A fitted model's guesses for materials that may not exist (not calculations).

We ran ML-r2SCAN+rVV10 with HSE06 band edges on R3m BaTiO3(11-20) on Pnma Sb2S3(100), fit 2 and found that its E_v(BaTiO₃) - E_v(Sb₂S₃) is -1.7 eV.
We ran ML-r2SCAN+rVV10 with HSE06 band edges on R-3m RbLaO2(0001) on Pm-3m LaAlO3(110) and found that its E_v(RbLaO₂) - E_v(LaAlO₃) is 4.0 eV.
We ran ML-r2SCAN+rVV10 with HSE06 band edges on P-1 HfZrO4(001) [baddeleyite (001)] on R-3m KNdS2(10-14) (remark: 4f levels left out) and found that its E_v(HfZrO₄) - E_v(KNdS₂) is -1.9 eV.
We ran ML-r2SCAN+rVV10 with HSE06 band edges on the RbI(100)/Ba₂SnO₄(001) interface and found that its E_v(RbI) - E_v(Ba₂SnO₄) is -0.5 eV.
When F-43m BN(110) on Cmc21 Sr2Nb2O7(010) is calculated with ML-r2SCAN+rVV10 with HSE06 band edges, the E_v(BN) - E_v(Sr₂Nb₂O₇) is 1.8 eV.
We ran ML-r2SCAN+rVV10 with HSE06 band edges on the NdN(100)/IrP₃(100) interface (remark: 4f levels left out) and found that its E_v(NdN) - E_v(IrP₃) is -0.9 eV.
When the Zn₂SnO₄(001) [spinel (100)]/ZnGeP₂(110) interface is calculated with ML-r2SCAN+rVV10 with HSE06 band edges, the E_v(Zn₂SnO₄) - E_v(ZnGeP₂) is -2.0 eV.
When I-42d CdSnAs2(100) on P63mc CdS(11-20) is calculated with ML-r2SCAN+rVV10 with HSE06 band edges, the E_v(CdSnAs₂) - E_v(CdS) is 1.4 eV.